ML-r2SCAN+rVV10 gives amorphous In74Zn15Sn7W4 oxide (remark: a learned potential made the glass) a formation energy of -1.78 eV/atom. ML-r²SCAN predicts that glassy Co60B28Zr12 (remark: a learned potential made the glass) has a formation energy of -0.14 eV/atom. ML-r2SCAN+rVV10 predicts that Se55Ga28As17 glass (remark: a learned potential made the glass) has a formation energy of -0.40 eV/atom. ML-r2SCAN+rVV10 gives SiO2-Al2O3-TiO2-B2O3 glass (molar ratio 63.1:14.9:17.9:4.2) (remark: a learned potential made the glass) a formation energy of -3.01 eV/atom. ML-r2SCAN+rVV10 gives SiO2-P2O5 glass (molar ratio 84.4:15.6) (remark: a learned potential made the glass) a formation energy of -2.75 eV/atom. ML-r2SCAN+rVV10 gives ZnO-Ga2O3-WO3 glass (molar ratio 75.7:8.1:16.2) (remark: a learned potential made the glass) a formation energy of -1.80 eV/atom. ML-r2SCAN+rVV10 gives SrO-Al2O3 glass (molar ratio 81.7:18.3) (remark: a learned potential made the glass) a formation energy of -3.16 eV/atom. ML-r2SCAN+rVV10 predicts that amorphous Si72Zr22Mg6 oxynitride with 38% N (remark: a learned potential made the glass) has a formation energy of -2.31 eV/atom. ML-r2SCAN+rVV10 predicts that amorphous Ga58Sb42 oxide (remark: a learned potential made the glass) has a formation energy of -1.78 eV/atom. ML-r2SCAN+rVV10 predicts that HfO2-Nb2O5-Al2O3 glass (molar ratio 69.3:17.6:13.1) (remark: a learned potential made the glass) has a formation energy of -3.39 eV/atom. ML-r2SCAN+rVV10 gives SiO2-Li2O-ZnO glass (molar ratio 88.3:6.4:5.3) (remark: a learned potential made the glass) a formation energy of -2.89 eV/atom. ML-r2SCAN+rVV10 predicts that Te49Si32As19 glass (remark: a learned potential made the glass) has a formation energy of 0.05 eV/atom.